These notes report only estimates from a machine-learned model of what the named methods would give, not calculations or measurements. Some random noise has been added.

The predicted pair stabilization energy (energy saved by combining two neutral defects into a neutral complex) for the nearest-neighbour pair of Ru substituting for Y and a single Y vacancy in bixbyite Y2O3, using ML-predicted HSE06, is 1.7 eV.
At the ML-predicted r2SCAN level, the segregation energy (final minus initial energy as the dopant leaves the semiconductor interior for the best interface site) for one Hf atom in an interstitial position in the interfacial region of PdGe/Si(001) (remark: an idealized interface) is -2.6 eV.
The ML-predicted HSE06 number for the pair binding strength (energy by which the neutral pair lies below its separate neutral constituents) of an added O atom on top of the layer and one O atom in place of a host S atom on neighbouring sites in monolayer MoS2 is 0.3 eV.
Property: binding energy (neutral pair relative to its separate neutral parts, positive if bound); system: the Be_Ge substitutional defect in the first coordination shell of substitutional vanadium on the Ge site in germanium; ML-predicted HSE06 value: 1.10 eV.
The neutral-state binding energy obtained with ML-predicted HSE06 for one Li atom adsorbed on the sheet adjacent to one N atom in place of a host S atom in monolayer WS2 is 3.01 eV.
The ML-predicted r2SCAN result for the best-site segregation energy (interface minus semiconductor interior) of the Fe_i defect in the interfacial region of LaCu2/Si(001) (remark: an idealized interface) is -1.91 eV.
For reference, the ML-predicted r2SCAN segregation energy (negative when the best interface site is more stable than a site inside the semiconductor) for Os on Si(110) with an extra Nb atom between lattice sites at the interface (remark: an idealized interface) is -1.9 eV.
ML-predicted HSE06 | the first-neighbour pair formed by Na at a site normally held by Hf and an interstitial Hf atom in polar orthorhombic HfO2 | pair binding strength (energy by which the neutral pair lies below its separate neutral constituents) | about 8.27 eV
Evaluating the segregation energy (best interface site versus semiconductor bulk, negative values favour pile-up) for the Sc5Si3/Si(111) interface with Zn on a host lattice site (remark: an idealized interface) with ML-predicted r2SCAN gives -1.65 eV.
Q: What is the ML-predicted r2SCAN minimum segregation energy (interface minus semiconductor interior, at the most favourable site) for the Ru2Si/Ge(111) interface with substitutional Bi on the Ge site (remark: an idealized interface)? A: -1.0 eV.
